Cu₃B₇O₁₃Br in P2/c, monoclinic was studied in ML-HSE06, where its electronic contribution to the dielectric constant equals 3.16.